Mg3Sc3AlGa3Sn(001) (Cmm2, orthorhombic) | ML-r2SCAN meta-GGA | surface energy: 0.9 J m⁻²
amorphous Al–Ge–O (25.1 at.% Al, 12.4 at.% Ge and 62.5 at.% O) | ML-r2SCAN meta-GGA (remark: a learned potential made the glass) | static k value: 9
LiTlHfF6 (P-31c, trigonal) | ML-r2SCAN meta-GGA | m_h: 1.4 m₀
monolayer HfSe2 on Co(0001) | ML-r2SCAN+rVV10 with HSE06 band edges (remark: this method failed a lab check) | n-type Schottky barrier: 0.2 eV
Lu2Sc2Hf3O12 (P-1, triclinic), Y(Hf) defect, growth conditions most conducive to defect formation | ML-r2SCAN+rVV10 with HSE06 band edges (remark: further charges may be stable) | defect formation energy E^f for a mid-gap Fermi level: -0.2 eV
interface of β-Al0.25Ga1.75O3 with β-Ga2O3, coherently strained to (001)-oriented β-Al1.5Ga0.5O3 | an ML model of a dielectric-dependent hybrid + SOC (remark: this method failed a lab check) | conduction band offset E_c(β-Ga2O3) − E_c(β-Al0.25Ga1.75O3): -0.2 eV
Cu3Au (111)/LiGaO2 (100) | ML-r2SCAN+rVV10 (remark: this method failed a lab check) | work of separation: 1.6 J m⁻²
Rh3AsC4(110) (Pmn21, orthorhombic) | ML-r2SCAN meta-GGA | work function: 4.7 eV
Rh3BIr(10-10) (P63/mmc, hexagonal) | ML-r2SCAN meta-GGA | work function: 5.0 eV
ZnInAlAs2S (P3m1, trigonal) | ML-HSE06 hybrid DFT | formation energy from the elements: -0.6 eV/atom
Bi6CoO8(SO4)2(010) (C2, monoclinic) | ML-r2SCAN+U | ionisation energy: 5.7 eV
interface of NaSbO3 with K0.5Na0.5Ta0.25Nb0.75O3, coherently strained to (001)-oriented LSAT | an ML model of a dielectric-dependent hybrid + SOC (remark: this method failed a lab check) | valence band offset E_v(NaSbO3) − E_v(K0.5Na0.5Ta0.25Nb0.75O3): -0.8 eV
FeCoBr2Cl2 (R-3m), (0001) surface | ML-r2SCAN+rVV10 | surface energy: 0.1 J m⁻²
amorphous Zn–In–Ga–Zr–O (16.7 at.% Zn, 15.8 at.% In, 7.7 at.% Ga, 2.6 at.% Zr and 57.2 at.% O) | ML-r2SCAN meta-GGA (remark: a learned potential made the glass) | static k value: 15
Li2HfSe3 (C2/m, monoclinic) | ML-HSE06 hybrid DFT | high-frequency dielectric constant: 6.9
CaTb3Mn4O12(010) (Pm, monoclinic) | ML-r2SCAN meta-GGA | work function: 4.6 eV